tetragonal FeSrMg$_6$O$_8$ in P4/mmm, #123 / ML-r2SCAN+U / largest spin moment within a sphere 3.41 μB
orthorhombic In$_3$PuPb$_2$N in Immm, #71 / ML-r²SCAN / largest spin moment within a sphere 4.55 μB
triclinic Mn$_8$MoHf$_3$ in P1, #1 / ML-r²SCAN / largest spin moment within a sphere 3.31 μB
orthorhombic Sn$_{14}$CoCa in Imma, #74 / ML-r²SCAN / largest spin moment within a sphere 1.18 μB
hexagonal ScCe$_3$La$_2$Ge$_2$Te in P$\bar{6}$2m, #189 / ML-r²SCAN / largest spin moment within a sphere 1.10 μB
rhombohedral VTiOSe$_2$ in R$\bar{3}$, #148 / ML-r²SCAN / largest spin moment within a sphere 2.08 μB
monoclinic Co$_3$Zr$_2$Y$_2$C$_5$ in Pm, #6 / ML-r²SCAN / largest spin moment within a sphere 1.08 μB
rhombohedral MnCuTeS in R3m, #160 / ML-r2SCAN+rVV10 / largest spin moment within a sphere 4.09 μB
tetragonal CrGe$_2$ in I4/mcm, #140 / ML-r²SCAN / largest spin moment within a sphere 2.50 μB
monoclinic NiBaP$_2$O$_7$ in P2$_1$/c, #14 / ML-r2SCAN+U / largest spin moment within a sphere 1.72 μB
monoclinic Pd$_2$SnCu$_3$ZnSc$_5$ in Cm, #8 / ML-r²SCAN / largest spin moment within a sphere 0.20 μB
tetragonal Pd$_9$IrCr$_2$ in P4/mmm, #123 / ML-r²SCAN / largest spin moment within a sphere 3.33 μB
monoclinic Ti$_2$Ni$_5$Mg$_{12}$O$_{21}$ in P2$_1$, #4 / ML-r²SCAN / largest spin moment within a sphere 1.64 μB
orthorhombic Ag$_3$Co$_6$Ho$_4$Dy$_2$ in Immm, #71 / ML-r²SCAN (remark: 4f moments left out) / largest spin moment within a sphere 1.58 μB
cubic Pd$_2$IrZr$_3$ in Pm$\bar{3}$m, #221 / ML-r²SCAN / largest spin moment within a sphere 0.34 μB
monoclinic Mo$_2$NiVTaO$_{10}$ in P2$_1$, #4 / ML-r2SCAN+U / largest spin moment within a sphere 1.65 μB
monoclinic Sn$_4$Mn$_2$Zr$_3$ in C2/m, #12 / ML-r²SCAN / largest spin moment within a sphere 3.70 μB
orthorhombic MnTlBr$_3$ in Pnma, #62 / ML-r2SCAN+U+rVV10 / largest spin moment within a sphere 4.53 μB
Cr5HfO5 in P-3 / ML-r²SCAN / largest spin moment within a sphere 3.01 μB
orthorhombic Ag$_3$Cr$_3$V$_3$Tl$_3$O$_{23}$ in Amm2, #38 / ML-r²SCAN / largest spin moment within a sphere 0.57 μB
triclinic C$_5$H$_{10}$Cl$_3$MoO$_2$ in P$\bar{1}$, #2 / ML-r2SCAN+rVV10 / largest spin moment within a sphere 0.59 μB
monoclinic Au$_6$Ni$_2$Ti$_3$MgO$_{18}$ in C2/c, #15 / ML-r2SCAN+U / largest spin moment within a sphere 1.72 μB
Sc3MoMn8 in P1 / ML-r²SCAN / largest spin moment within a sphere 3.46 μB
orthorhombic Mo$_3$GaRbK$_9$Se$_2$O$_{22}$ in Cmcm, #63 / ML-r2SCAN+U / largest spin moment within a sphere 0.56 μB
orthorhombic VInMgS$_4$ in Imma, #74 / ML-r²SCAN / largest spin moment within a sphere 1.75 μB
CrZr3S8 in R-3m / ML-r2SCAN+rVV10 / largest spin moment within a sphere 2.60 μB
trigonal NiZr$_3$Sb$_2$ in P3$_1$12, #151 / ML-r²SCAN / largest spin moment within a sphere 0.21 μB
CaMgCrIn3Te8 in R-3 / ML-r²SCAN / largest spin moment within a sphere 3.26 μB
hexagonal Fe$_4$Cr$_3$As$_3$P$_4$ in P6$_3$/mmc, #194 / ML-r²SCAN / largest spin moment within a sphere 2.52 μB
VCoO4 in Cmcm / ML-r2SCAN+U / largest spin moment within a sphere 1.91 μB
rhombohedral AlZnCr in R$\bar{3}$c, #167 / ML-r²SCAN / largest spin moment within a sphere 3.00 μB
tetragonal Ni$_9$RuFe$_2$ in P4/mmm, #123 / ML-r²SCAN / largest spin moment within a sphere 3.22 μB